# Learned estimates of DFT results for materials that may not exist

hexagonal AuSn (10-11)/cubic SrSe (100) interface | ML-r2SCAN+rVV10 (remark: this method failed a lab check) | interfacial work of separation: 0.78 J/m²
Im-3m Ta(110) on Fm-3m TiN(100) | ML-r2SCAN+rVV10 (remark: this method failed a lab check) | interfacial work of separation: 2.92 J/m²
orthorhombic BaTiO3 (010)/orthorhombic CoB (001) interface | ML-r2SCAN+rVV10 (remark: this method failed a lab check) | interfacial work of separation: 1.68 J/m²
rock-salt MgO (100)/ε-GaSe (0001) interface | ML-r2SCAN+rVV10 (remark: this method failed a lab check) | interfacial work of separation: 0.34 J/m²
F-43m CdS(111)A on C2/c Nb2O5(100) | ML-r2SCAN+rVV10 (remark: this method failed a lab check) | interfacial work of separation: 0.63 J/m²
bcc Li (111)/tetragonal Bi2O2Se (103) interface | ML-r2SCAN+rVV10 (remark: this method failed a lab check) | interfacial work of separation: 2.13 J/m²
cubic NdSe (100)/tetragonal Si3Ge (210) [diamond structure (310)] interface, lattice match 4 | ML-r2SCAN+rVV10 (remark: this method failed a lab check) | interfacial work of separation: 1.64 J/m²
cubic CaO (100)/rhombohedral Bi2Te3 (0001) interface | ML-r2SCAN+rVV10 (remark: this method failed a lab check) | interfacial work of separation: 0.33 J/m²
cubic RbCl (110)/cubic Li2S (110) interface | ML-r2SCAN+rVV10 (remark: this method failed a lab check) | interfacial work of separation: 0.40 J/m²
hexagonal CaIn2P2 (0001)/orthorhombic MgSiN2 (010) interface, lattice match 2 | ML-r2SCAN+rVV10 (remark: this method failed a lab check) | interfacial work of separation: 1.41 J/m²
tetragonal Nb21S8 (110)/tetragonal HfO2 (100) interface | ML-r2SCAN+rVV10 (remark: this method failed a lab check) | interfacial work of separation: 2.33 J/m²
spinel MgIn2S4 (100)/ferroelectric orthorhombic ZrO2 (100) interface | ML-r2SCAN+rVV10 (remark: this method failed a lab check) | interfacial work of separation: 0.95 J/m²
Fm-3m HoS(100) on P-4m2 CdZnTe2(001) [zincblende (100)] | ML-r2SCAN+rVV10 (remark: this method failed a lab check) | interfacial work of separation: 0.86 J/m²
cubic PbSe (100)/tetragonal Ta3B2 (100) interface | ML-r2SCAN+rVV10 (remark: this method failed a lab check) | interfacial work of separation: 2.62 J/m²
fcc Al (100)/hexagonal WN (10-12) interface, lattice match 4 | ML-r2SCAN+rVV10 (remark: this method failed a lab check) | interfacial work of separation: 3.90 J/m²
Cmc21 MoP2(010) on P4/nmm LiOH(001) | ML-r2SCAN+rVV10 (remark: this method failed a lab check) | interfacial work of separation: 0.23 J/m²
hexagonal BaAg5 (10-10)/SnW (100) [Fd-3m] [bcc (100)] interface | ML-r2SCAN+rVV10 (remark: this method failed a lab check) | interfacial work of separation: 1.76 J/m²
α-Mg3Sb2 (01-11)/tetragonal Ta2Si (112) interface | ML-r2SCAN+rVV10 (remark: this method failed a lab check) | interfacial work of separation: 2.11 J/m²
C15 ZrW2 (110)/cubic Na2S (110) interface | ML-r2SCAN+rVV10 (remark: this method failed a lab check) | interfacial work of separation: 1.62 J/m²
P4/nmm ZrSiS(001) on C2/c Rb2PaF7(20-1) | ML-r2SCAN+rVV10 (remark: this method failed a lab check) | interfacial work of separation: 0.35 J/m²
Immm Nb3B4(001) on P41212 TeO2(101) | ML-r2SCAN+rVV10 (remark: this method failed a lab check) | interfacial work of separation: 3.42 J/m²
R-3m HgIn(11-20) on C2/c Y2SiO5(10-1) | ML-r2SCAN+rVV10 (remark: this method failed a lab check) | interfacial work of separation: 0.65 J/m²
olivine-type Ca2GeO4 (101)/hexagonal AlN (11-20) interface | ML-r2SCAN+rVV10 (remark: this method failed a lab check) | interfacial work of separation: 1.53 J/m²
SiO2 (001) [P4_12_12]/hexagonal InN (10-10) interface | ML-r2SCAN+rVV10 (remark: this method failed a lab check) | interfacial work of separation: 2.00 J/m²